Formula; Space group; Case; Method; Ionization energy [eV]
HfLi2O3; C2/c; (11-1) surface plane, from the bulk band edges; ML-HSE06; 7.1
BiGaS2O; P21/m; (111) surface plane, from the bulk band edges; ML-r2SCAN+rVV10; 6.0
Mn3HgS4; Pmn21; (010) surface plane, from the bulk band edges; ML-r²SCAN; 6.1
Ag2CaGeF8; P2/m; (100) surface plane, from the bulk band edges; ML-r²SCAN; 5.9
SbV3O10; P-4m2; (001) surface plane, from the bulk band edges; ML-r2SCAN+rVV10; 7.9
SrGeF6; R-3; (01-12) surface plane, from the bulk band edges; ML-r²SCAN; 10.1
Sr5As3F; I4/mcm; (101) surface plane, from the bulk band edges; ML-HSE06; 2.8
ThPdSe2; P21/c; (110) surface plane, from the bulk band edges; ML-r2SCAN+rVV10; 5.0
MoLu6O12; R-3; (10-11) surface plane, from the bulk band edges; ML-r²SCAN; 6.5
EuCsCl3; Pnma; (100) surface plane, from the bulk band edges; ML-r2SCAN+rVV10; 3.4
BiZnO3; R3; (11-20) surface, from the bulk band edges; ML-r²SCAN; 5.9
Bi2CrRhO6; R3; (10-17) surface, from the bulk band edges; ML-HSE06; 5.3
Ga2(CN2)3; R-3c; (10-10) surface, from the bulk band edges; ML-HSE06; 7.9
Ga3RbTe4; Pbam; (010) surface plane, from the bulk band edges; ML-r2SCAN+rVV10; 3.5
Li2Sr(SO4)2; P21/c; (100) surface, from the bulk band edges; ML-HSE06; 8.6
NbLaO4; C2/c; (010) surface plane, from the bulk band edges; ML-HSE06; 7.9